monolayer phosphorene on NbC(100); ML-r²SCAN+rVV10; unrelaxed work of separation W$_{sep}$: 0.92 J m⁻²
Zn$_{0.75}$Mg$_{0.25}$O/ZnO, (0001) orientation, at the in-plane lattice constant of Cd$_{0.0625}$Zn$_{0.9375}$O; ML-HSE06+SOC (remark: this method failed a lab check); conduction band lineup (ZnO measured from Mg$_{0.25}$Zn$_{0.75}$O): -0.36 eV
B$_3$Sb$_2$P$_3$H$_{12}$F (#1), (1$\bar{1}$0) surface plane; ML-r²SCAN+rVV10; VBM depth below vacuum: 5.97 eV
K$_3$Sr$_2$BiO$_6$ (#53); ML-HSE; high-frequency relative permittivity: 3.24
Pr$_2$SbO$_5$Cl (#19); ML-r²SCAN; hole effective mass: 8.6 m_e
Mg2SeS (Pmmn); ML-r²SCAN; r2SCAN electronic dielectric constant: 5.39
ordered Ga$_{1.5}$Al$_{0.5}$O$_3$ (#148), Mg$_{\mathrm{Al}}$ defect; ML-DD-RSH-CAM (remark: further charges may be stable); charge-state transition level (0/1-) referenced to the VBM: 1.92 eV
InSb$_2$Te$_2$BrCl$_4$ (#15); ML-r²SCAN+rVV10; hole effective mass: 0.64 m_e
crystalline VW/a-ZrO$_2$ gate stack; ML-r²SCAN (remark: a learned potential made the glass); unrelaxed work of separation: 3.52 J m⁻²
Ga$_8$Si$_4$Ir$_4$OsRu (#12); ML-r²SCAN; ΔE$_f$: -0.45 eV atom⁻¹
Ir$_3$Ga$_2$Pt (#63); ML-r²SCAN; ΔE$_f$: -0.30 eV atom⁻¹
ZrTe2Pd6Br2 (Pm); ML-r²SCAN; orientation-averaged linear expansion coefficient α(300 K): 17.3 ×10⁻⁶ K⁻¹